Compound, Symmetry, Case, Theory, Specific surface energy [J m-2]
Zn4Ga6Si2Te3Pd, Cm, (11-1) surface, ML-r2SCAN, 0.61
tetragonal GaTa4B, "P4/nbm, No. 125", (001) surface, ML-r2SCAN, 2.75
hexagonal TlY2C, "P6_3/mmc, No. 194", (0001) surface, ML-r2SCAN, 1.13
orthorhombic Ni10HfY, "Cmcm, No. 63", (150) surface, ML-r2SCAN, 2.24
rhombohedral Ti2Y2Si3, "R-3m, No. 166", (01-15) surface, ML-r2SCAN, 1.44
MoNiP8, P-31c, (0001) surface, ML-r2SCAN, 1.07
hexagonal ZnBe2Na3P3, "P-62m, No. 189", (10-11) surface, ML-r2SCAN, 0.71
hexagonal Zn5Ba, "P6/mmm, No. 191", (20-21) surface, ML-r2SCAN, 0.75
monoclinic InPO4, "C2/c, No. 15", (310) surface, ML-r²SCAN+U, 0.80
hexagonal Cu4PdCa, "P-6m2, No. 187", (11-22) surface, ML-LDA, 1.59
trigonal Zr2O, "P-31m, No. 162", (0001) surface, ML-r2SCAN, 1.73
hexagonal Ru2Eu3Sr3N6, "P-6m2, No. 187", (0001) surface, ML-r2SCAN, 0.86